Crystal & Space group & Case & Method & Remark & Result \\
\hline
AuAgBi2(10-10) & P-3m1 & - & ML-r2SCAN+rVV10 & - & work function Φ 4.3 eV \\
LaCuTe2 & P21/c & neutral V_Te defect, Te-rich & ML-r2SCAN & - & ΔE_f 3.0 eV \\
CdHf6Mo4 & Cmcm & neutral V_Mo defect, Mo-rich & ML-r2SCAN & - & ΔE_f 2.3 eV \\
NaSr2B(CN2)4 & C2/c & - & ML-r2SCAN & without LO-TO splitting & highest phonon wavenumber at q = 0 (without LO–TO splitting) 2281 cm^-1 \\
P4/mmm MnPt(001) on Pn-3m Cu2O(111) & - & - & ML-r2SCAN+rVV10 & this method failed a lab check & W_sep 2.9 J m-2 \\
P4/nmm AcOBr (001)/Pm-3m BaSnO3 (100) stack & - & - & ML-r2SCAN+rVV10 & this method failed a lab check & W_sep 0.4 J m-2 \\
ordered Mg0.5Cd0.5O & Pmmn & at 300 K & ML-r2SCAN & - & monoisotopic lattice thermal conductivity 7 W/(m·K) \\
a-Al2O3 with a Pt3Ta overlayer & - & - & ML-r2SCAN & a learned potential made the glass; this method failed a lab check & effective metal work function 4.8 eV \\